Within ML-r²SCAN, Ga2Zn5Be10Ta2 [F-43m] is found to have an ε2^inter(1.25 eV) of 34.4. CoGa3AlLa6Si [Amm2] was studied in ML-r²SCAN, where its ε2^inter(1.25 eV) equals 28.9. Within ML-r²SCAN, Al3Ga2Sn3 [P1] is found to have an ε2^inter(1.25 eV) of 63. Within ML-r²SCAN, Y3LuFeSb3Se10 [R-3m] is found to have an ε2^inter(1.25 eV) of 4.98. BiInPd2 [P4/mmm] was studied in ML-r²SCAN, where its ε2^inter(1.25 eV) equals 23.3. Th2Al8Co2Ir4Os [Cmcm] was studied in ML-r²SCAN, where its ε2^inter(1.25 eV) equals 26.0. NbYGe [P4/nmm] was studied in ML-r²SCAN, where its ε2^inter(1.25 eV) equals 16.6. Ba4Sr2Zn3Ir3Pd8 [Cmm2] was studied in ML-r2SCAN+rVV10, where its ε2^inter(1.25 eV) equals 21.5. Pd2AgSi3 [I4/mmm] was studied in ML-r²SCAN, where its ε2^inter(1.25 eV) equals 27.7. Rh5RuMg6 [Immm] was studied in ML-r²SCAN, where its ε2^inter(1.25 eV) equals 9.6. Ni3Ga [P63/mmc] was studied in ML-r²SCAN, where its ε2^inter(1.25 eV) equals 47.3. W2ZrPt3 [Pmm2] was studied in ML-r²SCAN, where its ε2^inter(1.25 eV) equals 29.9. BaPt3Ag5 [Cmcm] was studied in ML-r²SCAN, where its ε2^inter(1.25 eV) equals 24.0. Hf2ZrV3NiPt2 [P6/mmm] was studied in ML-r²SCAN, where its ε2^inter(1.25 eV) equals 37.7. Within ML-r²SCAN, Pd3LaGe2 [P-6] is found to have an ε2^inter(1.25 eV) of 25.9. Within ML-r²SCAN, Ni20Al7Mg2Er9 [P1] is found to have an ε2^inter(1.25 eV) of 31.7. BaNiAlGa2 [P4/nmm] was studied in ML-r²SCAN, where its ε2^inter(1.25 eV) equals 26.4. Th2Hf8C3N3 [P-3m1] was studied in ML-r²SCAN, where its ε2^inter(1.25 eV) equals 23.1. Within ML-r²SCAN, Al3ZnY3 [C2/m] is found to have an ε2^inter(1.25 eV) of 26.5. Within ML-r²SCAN, Al3Co4Si [P4/mmm] is found to have an ε2^inter(1.25 eV) of 13.9. Sc6BS5 [C2/m] was studied in ML-r²SCAN, where its ε2^inter(1.25 eV) equals 3.58. PdPtZn2 [Pmn21] was studied in ML-r²SCAN, where its ε2^inter(1.25 eV) equals 19.8. IrAu2Ca3 [Cmmm] was studied in ML-r²SCAN, where its ε2^inter(1.25 eV) equals 27.1. Within ML-r²SCAN, Ga5Pt3La2 [Ibam] is found to have an ε2^inter(1.25 eV) of 26.2.